# A fitted model's guesses for known or invented materials (not calculations)

Compound  Symmetry  Method  Result
Sc3TiO6  Ia-3  ML-r²SCAN, quasi-harmonic to first order  mean linear thermal expansion at 300 K by r2SCAN 7 10⁻⁶/K
TaGa6B9C2  Cmmm  ML-r²SCAN, quasi-harmonic to first order  mean linear thermal expansion at 300 K by r2SCAN 9 10⁻⁶/K
Pd2La3Ge  #227  ML-DFT (r2SCAN)  mean linear thermal expansion at 300 K 12 ppm/K
SbTe3O8  #206  ML-r²SCAN, quasi-harmonic to first order  mean linear thermal expansion at 300 K by r2SCAN 15 10⁻⁶/K
Ca4IrO6  #167  ML-DFT (r2SCAN)  mean linear thermal expansion at 300 K 12 ppm/K
Co2Al9  P21/c  ML-r²SCAN, quasi-harmonic to first order  mean linear thermal expansion at 300 K by r2SCAN 11 10⁻⁶/K
PtO2  #136  ML-DFT (r2SCAN)  mean linear thermal expansion at 300 K 4 ppm/K
MoNb3B8  #191  ML-r²SCAN, quasi-harmonic to first order  mean linear thermal expansion at 300 K by r2SCAN 6 10⁻⁶/K
MgHf2Ta2C2  I4/mmm  ML-DFT (r2SCAN)  mean linear thermal expansion at 300 K 6 ppm/K
B15AsSe16  Cm  ML-r²SCAN, quasi-harmonic to first order  mean linear thermal expansion at 300 K by r2SCAN 7 10⁻⁶/K
MgCu3Ag4  #123  ML-r²SCAN, quasi-harmonic to first order  mean linear thermal expansion at 300 K by r2SCAN 20 10⁻⁶/K
In2Si  #12  ML-r²SCAN, quasi-harmonic to first order  mean linear thermal expansion at 300 K by r2SCAN 15 10⁻⁶/K
Ca2PrIn4  #71  ML-r²SCAN, quasi-harmonic to first order  mean linear thermal expansion at 300 K by r2SCAN 16 10⁻⁶/K
Fe13Co3  #123  ML-r²SCAN, quasi-harmonic to first order  mean linear thermal expansion at 300 K by r2SCAN 10 10⁻⁶/K
Hf2Al2SnP  #115  ML-r²SCAN, quasi-harmonic to first order  mean linear thermal expansion at 300 K by r2SCAN 10 10⁻⁶/K
La4As3  #220  ML-r²SCAN, quasi-harmonic to first order  mean linear thermal expansion at 300 K by r2SCAN 12 10⁻⁶/K
Lu7Te  #63  ML-r²SCAN+rVV10  mean linear thermal expansion at 300 K 10 ppm/K
CsRb5Te3  #62  ML-r²SCAN+rVV10, quasi-harmonic to first order  mean linear thermal expansion at 300 K by r2SCAN 29 10⁻⁶/K
Hf4V2C  #1  ML-r²SCAN, quasi-harmonic to first order  mean linear thermal expansion at 300 K by r2SCAN 7 10⁻⁶/K
SrZrZnAsO6  Pc  ML-r²SCAN, quasi-harmonic to first order  mean linear thermal expansion at 300 K by r2SCAN 9 10⁻⁶/K
ordered RhHg0.5Cd0.5  #43  ML-r²SCAN, quasi-harmonic to first order  mean linear thermal expansion at 300 K by r2SCAN 14 10⁻⁶/K
Mg3Zr7Co14Ge3  #8  ML-r²SCAN, quasi-harmonic to first order  mean linear thermal expansion at 300 K by r2SCAN 10 10⁻⁶/K
Y2Mg3Ni3Pt4Au9  #25  ML-r²SCAN, quasi-harmonic to first order  mean linear thermal expansion at 300 K by r2SCAN 13 10⁻⁶/K
Na2SrGa4CO6  #4  ML-DFT (r2SCAN)  mean linear thermal expansion at 300 K 10 ppm/K